# Learned estimates of DFT results for possibly hypothetical materials (not calculations)

Calculations on K$_4$NaNp$_3$O$_{12}$ in Im$\bar{3}$m, cubic with ML-r²SCANh (remark: without LO-TO splitting) yield a maximum zone-center phonon frequency (no LO-TO splitting) of 769 cm⁻¹.
Calculations on P-4m2 CdZnTe2(100) [zincblende (110)] on R-3m RbHoSe2(0001) with ML-r²SCAN+rVV10 with HSE06 band edges (remark: 4f levels left out) yield a valence band step from RbHoSe$_2$ to CdZnTe$_2$ of -1.59 eV.
With ML-hybrid DFT (HSE06), we obtain for Sr$_2$Y$_2$Sn$_2$S in I4/mmm, tetragonal a predicted band gap E$_g$ of 0.00 eV.
With ML-r²SCAN+rVV10, we obtain for trigonal Tm$_2$O$_2$S(0001) deposited on cubic GaP(111)B (remark: this method failed a lab check) a work of separation W$_{sep}$ of 1.01 J/m².
With ML-hybrid DFT (HSE06), we obtain for Ba$_2$PuZrO$_6$ in C2/m, monoclinic a predicted band gap E$_g$ of 3.18 eV.
Calculations on K$_2$(BF$_6$)F$_2$ in C2/m, monoclinic with ML-DFT (r2SCAN) yield a predicted band gap E$_g$ of 2.13 eV.
With ML-r²SCAN+rVV10, we obtain for 2L-TaFeTe$_2$ (remark: this method failed a lab check) an ideal work of separation of 0.361 J/m².
With ML-r²SCAN+rVV10, we obtain for one silver and one tellurium atom with their lattice sites swapped in AgZn$_6$AlTe$_2$S$_6$ in Fmm2, orthorhombic (charge: 0) a ΔE for site exchange of a nearby atom pair of 2.95 eV.
With ML-DFT (r2SCAN), we obtain for a (010)-oriented surface of GaAl$_2$N$_3$ in Cm, monoclinic an ionization potential (IP) of 5.80 eV.
Calculations on a (0001)-oriented surface of Y$_2$TaNb$_3$B$_{12}$ in P6/mmm, hexagonal with ML-DFT (r2SCAN) yield a surface energy σ of 2.67 J/m².
With ML-DFT (r2SCAN), we obtain for one silver and one calcium atom with their lattice sites swapped in AgCa$_2$AlTe$_4$ in I$\bar{4}$2m, tetragonal (charge: 0) a ΔE for site exchange of a nearby atom pair of 0.50 eV.
Calculations on Mg$_6$Po$_3$BSb$_2$N in R3m, rhombohedral with ML-DFT (r2SCAN) yield a B$_0$ of 45.2 GPa.
Calculations on ZrPt12In3 in P4/mmm with ML-DFT (r2SCAN) yield a resistivity ρ at 300 K of 30.5 μΩ-cm.
Calculations on YPO$_4$ in P6$_2$22, hexagonal with ML-DFT (r2SCAN) yield a B$_0$ of 120 GPa.
Calculations on H$_9$C$_9$SeN$_3$O$_4$ in Pm, monoclinic with ML-r²SCAN+rVV10 yield an electron effective mass of 5.0 m_0.
With ML-r²SCAN+rVV10 with HSE06 band edges, we obtain for a mercury vacancy ($\mathrm{V_{Hg}}$) in Cu$_2$HgSiTe$_4$ in I$\bar{4}$2m, tetragonal (remark: further charges may be stable) a trap level E$_t$ − E$_v$ (0/-) of 0.01 eV.